Estimates from a network trained on simulations for known or invented materials (not calculations)

ML-r²SCAN with HSE06 band edges run on ZnAlAsSe in #160, lithium atom occupying a zinc lattice site (LiZn) (remark: further charges may be stable) finished: acceptor level (0/-1) above Ev = 0.35 eV
ML-DD-RSH-CAM run on GaAs (gallium(III) arsenide) in #216, oxygen atom occupying an arsenic lattice site (OAs) (remark: further charges may be stable) finished: acceptor level (0/-1) above Ev = 1.15 eV
ML-r²SCAN+rVV10 with HSE06 band edges run on Cd2ZnSe3 in Imm2, Li on Cd's site (remark: further charges may be stable) finished: acceptor level (0/-1) above Ev = 0.06 eV
ML-r²SCAN with HSE06 band edges run on Ca4Al2Si2O11 in #5, indium atom occupying a silicon lattice site (InSi) (remark: further charges may be stable) finished: acceptor level (0/-1) above Ev = 1.22 eV
ML-DD-RSH-CAM run on ZrTeSe2 in #31, tin atom occupying a zirconium lattice site (SnZr) (remark: further charges may be stable) finished: acceptor level (0/-1) above Ev = 0.53 eV
ML-HSE06 run on CaCN2 (calcium carbodiimide) in #166, silicon atom occupying a nitrogen lattice site (SiN) (remark: further charges may be stable) finished: acceptor level (0/-1) above Ev = 2.78 eV
ML-r²SCAN with HSE06 band edges run on CaSc2TiO6 in #146, interstitial hydrogen atom (H_i) (remark: further charges may be stable) finished: acceptor level (0/-1) above Ev = 4.44 eV
ML-DD-RSH-CAM run on Y2W3O12 (yttrium tungstate) in #60, interstitial hydrogen atom (H_i) (remark: further charges may be stable) finished: acceptor level (0/-1) above Ev = 6.92 eV
ML-r²SCAN with HSE06 band edges run on SrGe7N10 in #7, phosphorus atom occupying a nitrogen lattice site (PN) (remark: further charges may be stable) finished: acceptor level (0/-1) above Ev = 3.41 eV
ML-DD-RSH-CAM run on ordered MnTe0.5S0.5 in #31, manganese on the tellurium site (MnTe) (remark: further charges may be stable) finished: acceptor level (0/-1) above Ev = 1.76 eV
ML-HSE06 run on CsSb(PO4)2 in #147, cesium vacancy (VCs) (remark: further charges may be stable) finished: acceptor level (0/-1) above Ev = 0.78 eV
ML-DD-RSH-CAM run on AgMg2InTe4 in #159, magnesium vacancy (VMg) (remark: further charges may be stable) finished: acceptor level (0/-1) above Ev = 0.44 eV